Estimated by a model fitted to DFT

formula, space group, case, theory, remark, result
wurtzite GaN, P63mc, Hf at a site normally held by Ga directly beside Cd substituting for Ga, ML-predicted HSE06, shallow levels aren't counted, energy of the +1/0 transition above the valence band top 0.07 eV
orthorhombic Si2N2O, -, 1NN complex of an extra Cu atom between lattice sites with a single O atom replacing N, estimated HSE06, shallow levels aren't counted, ε(+2/0) referenced to the valence band edge 2.7 eV
wurtzite ZnO, -, manganese atom at an interstitial site beside chlorine substituting for oxygen, ML-estimated HSE06, shallow levels aren't counted, (+4/+3) level measured from the valence band maximum 0.19 eV
HfO2, Pca21, Cu on Hf's site next to W on Hf's site, surrogate HSE06, shallow levels aren't counted, -3/-4 ionization level above the VBM 5.23 eV
zinc-blende InP, -, K on In's site next to Se on P's site, ML-HSE06, shallow levels aren't counted, energy of the 0/-1 transition above the valence band top 0.27 eV
InGaZnO4, P2/m, "nearest-neighbor pair of a H_i interstitial and a K_In substitution, an ordered alloy", ML-estimated HSE06, shallow levels aren't counted, thermodynamic 0/-1 level above the valence band 0.71 eV
silicon, -, complex of Ag in place of one Si atom and a N interstitial, ML-predicted HSE06, shallow levels aren't counted, 0/-1 ionization level above the VBM 0.78 eV
α-Al2O3, R-3c, nearest-neighbor pair of substitutional C on the Al sublattice and Be in place of one Al atom, ML-HSE06, shallow levels aren't counted, transition level for +1/0 relative to the VBM 1.28 eV
monoclinic ZrO2, -, Ca_Zr substitutional defect with Cu at a site normally held by Zr as its nearest neighbour, surrogate HSE06, shallow levels aren't counted, "0/-1 level, VBM-referenced 0.9 eV"
beta-Ga2O3, C2/m, Mo_Ga-N_O pair, ML-estimated HSE06, shallow levels aren't counted, ε(0/-1) above the valence band maximum 3.9 eV
alpha-quartz SiO2, P3221, "C on Si's site next to interstitial vanadium (V, which isn't a vacancy)", ML-estimated hybrid DFT (HSE06), shallow levels aren't counted, trap level E_t − E_v (0/−1) 6.18 eV
"zircon, ZrSiO4", -, complex of substitutional Ga on the Zr sublattice and Hf at a Si site, ML-predicted HSE06, shallow levels aren't counted, thermodynamic 0/-1 level above the valence band 0.82 eV
MgO, Fm-3m, Mg vacancy and As on the O sublattice on neighbouring sites, ML-HSE06, shallow levels aren't counted, position of the +4/+3 level above the VBM 0.45 eV
2H-MoS2, -, B substituting for Mo with the C_S substitutional defect as its nearest neighbour, ML-estimated HSE06, shallow levels aren't counted, "0/-1 level, VBM-referenced 0.44 eV"
HfSiO4, I41/amd, complex of I occupying one O site and Y occupying one Hf site at nearest-neighbour separation, ML-estimated HSE06, shallow levels aren't counted, ε(+1/0) referenced to the valence band edge 1.08 eV
bixbyite Y2O3, -, F substituting for O in the first coordination shell of interstitial N, ML-estimated HSE06, shallow levels aren't counted, +1/0 thermodynamic level (from VBM) 2.13 eV